Nd2InO3N (I4mm, No. 107) by ML-r2SCAN → optical permittivity ε$_{opt}$ 5.44
PuNp$_2$Ba$_3$O$_9$ (C2/m) by ML-r2SCAN → optical permittivity ε$_{opt}$ 5.01
Be2ZnGa3TeP3Se2 (Imm2) by ML-r2SCAN → ion-clamped dielectric constant (r²SCAN) 7.98
MoHfNa$_2$O$_6$ (P2$_1$/c) by ML-PBEsol → optical permittivity ε$_{opt}$ 6.22
PdS$_2$ (R-3m) by ML-HSE06+D3 → optical permittivity ε$_{opt}$ 14.8
AlInBeSiAs$_4$ (I-4) by ML-r2SCAN → ion-clamped dielectric constant (r²SCAN) 10.0
Na$_3$BP$_2$O$_8$ (P-1) by ML-HSE06 → optical permittivity ε$_{opt}$ 2.34
W$_2$NdLaN$_6$ (Pc) by ML-r2SCANh → optical permittivity ε$_{opt}$ 10.1